| compound | space group | system | functional | remark | result |
|---|---|---|---|---|---|
| 1L-PtS2 on a HfN(100) electrode | - | - | ML-r2SCAN+rVV10 with HSE06 band edges | this method failed a lab check | n-type SBH 1.04 eV |
| monoclinic K6ZrAtBr7Cl2 | #9 | - | ML-r2SCAN+rVV10 | - | formation energy -1.90 eV per atom |
| tetragonal NbNiRu2 intermetallic | #123 | (102) surface plane | ML-RPBE | - | oxygen adsorption energy calculated with the RPBE functional -1.03 eV |
| rhombohedral potassium samarium selenide (KSmSe2) | #166 | - | ML-HSE | - | optical permittivity ε_opt 4.99 |
| InxGa1−xAs (x = 0.6875)/In0.5Al0.375Ga0.125As interface, (001) orientation, at the in-plane lattice constant of InP | - | - | ML-HSE06 + spin-orbit coupling | this method failed a lab check | VBM of In0.6875Ga0.3125As relative to In0.5Al0.375Ga0.125As 0.25 eV |
| K2Pt(111) (Fm-3m) deposited on RbLaO2(10-14) (R-3m) | - | - | ML-r2SCAN+rVV10 | this method failed a lab check | interface separation energy 0.36 J m⁻² |
| YMnSe | Pnma | Mn and Y on each other's sites, charge: 0 | ML-r²SCAN | - | formation energy of a close antisite pair 2.47 eV |
| 1L-SnO on an AuIn2(111) electrode | - | - | ML-r2SCAN+rVV10 | - | work of separation without relaxation 0.44 J m⁻² |
| monoclinic AgCdSbS3 | #15 | - | ML-r2SCAN+rVV10 | - | estimated band gap 1.69 eV |
| orthorhombic K2Mg3GeP4 | #72 | (001) surface plane | ML-r²SCAN | - | ionization potential (IP) 2.66 eV |
| CrB-structured TaB(111)/V(110) interface | - | - | ML-r2SCAN+rVV10 | this method failed a lab check | work of interfacial separation per unit area 5.26 J m⁻² |
| 1L-phosphorene on a Cr(110) electrode | - | - | ML-r2SCAN+rVV10 with HSE06 band edges | this method failed a lab check | n-type SBH 0.63 eV |
| zircon-structured ScPO4(100)/NiAl(110) interface | - | - | ML-r2SCAN+rVV10 with HSE06 band edges | - | n-type SBH 1.98 eV |
| tetragonal Ca2Si3TeGe4 | #115 | - | ML-r²SCAN | - | formation energy -0.24 eV per atom |
| tetragonal Ba2GeAs4 | #122 | - | ML-r2SCAN+rVV10 | - | compression modulus 40.9 GPa |
| Al2O3 covered by Cd | - | - | ML-r²SCAN | a learned potential made the glass; this method failed a lab check | gate electrode EWF 3.81 eV |
| Ca2In(CN2)2N | P3 | - | ML-r²SCAN | - | formation energy -0.68 eV per atom |
| YH2 on GaN(000-1) | - | - | ML-r2SCAN with HSE06 band edges | this method failed a lab check | n-type SBH 0.60 eV |
| triclinic ordered AcLa7Al3.5In0.5O18 | #2 | (011) surface plane | ML-r²SCAN | - | E_surf 1.25 J m⁻² |
| monoclinic palladium indium telluride (PdInTe4) | #12 | - | ML-HSE | - | estimated band gap 0.00 eV |
| rhombohedral zinc manganese aluminum sulfide (Zn2MnAl3S8) | #166 | - | ML-r²SCAN | - | formation energy -1.14 eV per atom |
| rhombohedral ordered Cs0.25K0.75CdIn0.25Ga0.75Te3 | #146 | - | ML-HSEsol | - | formation energy -0.72 eV per atom |
| monoclinic SrAlSiAs3 | #9 | (010) surface plane | ML-r²SCAN | - | ionization potential (IP) 4.63 eV |
| Pt | Fm-3m | dilute Sb solute | ML-r²SCAN | - | solution energy referenced to the solute's elemental chemical potential -0.57 eV |